amorphous HfO2/W3Ag interface
functional: ML-DFT-r2SCAN
remark: a learned potential made the glass
unrelaxed interfacial separation energy per unit area: 1.48 J m-2

monoclinic NpO2Rb7Se15Ti6 in P21
functional: ML-r2SCAN+rVV10
me*: 8.1 mₑ

cubic ceria (CeO2) in Fm-3m, substitutional F impurity at the O site
functional: ML-r2SCAN with HSE06 band edges
remark: further charges may be stable
ε(-/0) − Ev: 3.51 eV

In(101) on LaScO3(100) (orthorhombic perovskite structure)
functional: ML-r2SCAN+rVV10 with HSE06 band edges
electron Schottky barrier: 2.09 eV

monoclinic vanadium(III) sulfide (V2S3) in C2/m, S vacancy (Va_{S}) diffusion, path: the easiest
functional: ML-r2SCAN+rVV10 on a learned potential's paths
E_mig: 1.30 eV

tetragonal CaPRu2Si in I4mm
functional: ML-DFT-HSE06
estimated Eg: 0.00 eV

amorphous HfO2/Ga3W interface
functional: ML-DFT-r2SCAN
remark: a learned potential made the glass; this method failed a lab check
effective workfunction Φ_eff: 3.90 eV

(SnO2)0.4(Ga2O3)0.187(In2O3)0.147(GeO2)0.267 glass
functional: ML-r2SCAN with HSE06's shift
remark: a learned potential made the glass; this method failed a lab check
estimated optical gap E_opt from Tauc extrapolation: 2.66 eV

Ba6La12FeCu2Te6 in P-62m
functional: ML-DFT-r2SCAN
compression modulus: 31.8 GPa

rhombohedral InN3Ti4 in R-3m
functional: ML-DFT-HSE06
estimated Eg: 0.00 eV

Zr5Ge3 contact on Si(110), with Ba segregated at the interface
functional: ML-r2SCAN with HSE06 band edges
remark: this method failed a lab check
electron Schottky barrier: 0.32 eV

Ba2SrAl2As4 in C2/m, Si on As's site
functional: ML-DFT-HSE06
remark: further charges may be stable
ε(-/0) − Ev: 0.25 eV